- Ba9Sr6In5P5 (space group #12): ML-r2SCAN+rVV10 reflectance at 633 nm 36.7 %
- Rh2N (space group #62): ML-DFT-r2SCAN reflectance at 633 nm 59.9 %
- Sc4Rh3Au (space group #166): ML-DFT-r2SCAN reflectance at 633 nm 55.3 %
- Si2Pd3Zn2 (space group #12): ML-DFT-r2SCAN reflectance at 633 nm 56.4 %
- MoCo4Ga (space group #216): ML-DFT-r2SCAN reflectance at 633 nm 61.0 %
- Sr4Zn12GaCu2Sn (space group #187): ML-DFT-r2SCAN reflectance at 633 nm 65.8 %
- Sr2AgSn (space group Fm-3m): ML-DFT-r2SCAN reflectance at 633 nm 48.1 %
- HoThAl2B8 (space group #131): ML-DFT-r2SCAN reflectance at 633 nm 46.2 %
- Rb3Ag2PdBr9 (space group #164): ML-r2SCAN+rVV10 reflectance at 633 nm 33.9 %
- Mg2Ti4BN (space group #164): ML-DFT-r2SCAN reflectance at 633 nm 49.8 %
- Co2Pt2Ga (space group #166): ML-DFT-r2SCAN reflectance at 633 nm 63.0 %
- La2AgAl3 (space group #65): ML-DFT-r2SCAN reflectance at 633 nm 60.0 %
- La2Ni7Al12 (space group P-3): ML-DFT-r2SCAN reflectance at 633 nm 55.5 %
- Ca6Zn5Si (space group #5): ML-DFT-r2SCAN reflectance at 633 nm 61.9 %
- Ac3RhS2 (space group Pnna): ML-r2SCAN+rVV10 reflectance at 633 nm 26.7 %
- Sr2Ga9Sn3Ru8 (space group #14): ML-DFT-r2SCAN reflectance at 633 nm 46.7 %
- Sr2I2Zn3 (space group #12): ML-DFT-r2SCAN reflectance at 633 nm 42.8 %
- Sr2Ag2Zn3 (space group #12): ML-DFT-r2SCAN reflectance at 633 nm 68.4 %
- Ni2MgSi (space group P4/mmm): ML-DFT-r2SCAN reflectance at 633 nm 50.0 %
- Sr2Hf6Zn2CuSi11 (space group #69): ML-DFT-r2SCAN reflectance at 633 nm 51.6 %
- RhPt4 (space group #87): ML-DFT-r2SCAN reflectance at 633 nm 77.4 %
- TaTi6Nb3V2Ge8 (space group #123): ML-DFT-r2SCAN reflectance at 633 nm 53.2 %
- Bi2SbO2 (space group #139): ML-DFT-r2SCAN reflectance at 633 nm 40.9 %
- Ge3IrS8 (space group #166): ML-r2SCAN+rVV10 reflectance at 633 nm 23.9 %
- PtCu5Hf6 (space group P4mm): ML-DFT-r2SCAN reflectance at 633 nm 51.0 %
- TiPt12As3 (space group #123): ML-DFT-r2SCAN reflectance at 633 nm 57.5 %
- BaSi22Ag2Ge (space group #155): ML-DFT-r2SCAN reflectance at 633 nm 40.5 %
- La2CuGeSn2 (space group Fmmm): ML-DFT-r2SCAN reflectance at 633 nm 50.5 %
- Y2MnCo (space group #123): ML-DFT-r2SCAN reflectance at 633 nm 45.8 %
- Mg9In2Al (space group #123): ML-DFT-r2SCAN reflectance at 633 nm 85.0 %
- LaSbOTe2 (space group #129): ML-r2SCAN+rVV10 reflectance at 633 nm 51.6 %
- SrAg3Sn2 (space group #12): ML-DFT-r2SCAN reflectance at 633 nm 51.9 %